- tetragonal ZrSiSe(001) on a cubic BaO(100) substrate: ML-r2SCAN+rVV10 (remark: this method failed a lab check) interface separation energy 0.44 J m⁻²
- orthorhombic BaSi2O5(100) on an orthorhombic LaCrO3(100) substrate: ML-r2SCAN+rVV10 (remark: this method failed a lab check) interface separation energy 0.75 J m⁻²
- F-43m BN(110) on P6/mmm ScB2(11-20), fit 3: ML-r2SCAN+rVV10 (remark: this method failed a lab check) interface separation energy 2.02 J m⁻²
- hexagonal Ti2AlC(0001) on a cubic Rb2SnCl6(110) substrate: ML-r2SCAN+rVV10 (remark: this method failed a lab check) interface separation energy 2.72 J m⁻²